These calculated values have been blurred a little, so none is exact.

For H migration by the interstitial mechanism in SiC (F-43m, 3C, charge -1) (remark: The final single points moved r2SCAN's barrier by -0.21 eV, so it depends on the k-points, or on which electronic state a run finds; At the lowest form or the saddle a carrier is only weakly bound, and spreads over much of the supercell), approximate r²SCAN gives the energy barrier for three-dimensional migration as 1.43 eV.
What does approximate r²SCAN give for the energy barrier for three-dimensional migration of H migration by the interstitial mechanism in GeO2 (P3121, α-quartz, charge +1)? about 0.69 eV.
Q: What is the approximate r²SCAN partition energy in In0.25Ga0.75N relative to GaN for C in place of N at the interface of In0.25Ga0.75N on GaN(0001) (2.85×10¹⁴ per cm²)? A: -0.17 eV.
Result for a silicon–oxygen divacancy in tetragonal ZrSiO4 (I4_1/amd) (remark: the host may rearrange around v_O–v_Si(+1); v_O–v_Si can rearrange into a lower defect), approximate r²SCAN level, ε(1+/2-) − E_v: 1.2 eV.
The value we adopt for the approximate r2SCAN (VASP, relaxed) segregation energy relative to the bulk of Ga for Si in plane 4 (site 4, with 4 Si as neighbours) at a contact of amorphous Ti0.50Si0.50 on Si, sample 7 is -0.8 eV.
For a system consisting of Ti on Hf's site next to a vacancy of O in HfO2 (Pca21), the approximate HSE ε(2-/4-) − E_v is about 5.62 eV.
Evaluating the pairing energy for E_F at midgap (positive if bound) for a defect pair of N substituting for C and B substituting for Si in 4H-SiC with approximate HSE gives 1.00 eV.
